A fitted model's guesses for materials that may not exist.

[ML-r²SCAN] GePd3 (Immm): resistivity × MFP along the best axis = 9.4 ×10⁻¹⁶ Ω m²
[ML-r2SCAN+U] Cr2MoO5 (Cmcm), at 300 K: isochoric heat capacity Cv = 2.66 MJ/(m³ K)
[ML-r²SCAN] BaSr5Al9Ge9C6 (C2/m): ωp,max = 2.94 eV
[ML-HSE06] Ba2N2O2W (Pnma): reflectivity below the band gap = 0.119
[ML-r2SCAN with HSE06 band edges] Sc2Se3 (C2/m), Zn on Sc's site, in the growth that favours it most (remark: further charges may be stable): E_f(q = +1, EF = E_VBM) = 1.74 eV
[ML-HSEsol] Mg31SiTe24S8 (Cmm2): estimated band gap with SOC = 1.89 eV
[ML-r²SCAN] La6ScW (P4/mmm): lowest plasmon energy = 10.3 eV
[ML-r2SCAN+rVV10 with HSE06 band edges] tetragonal In(110)/rhombohedral B6O(01-12) (remark: this method failed a lab check): Schottky barrier height for holes = 1.61 eV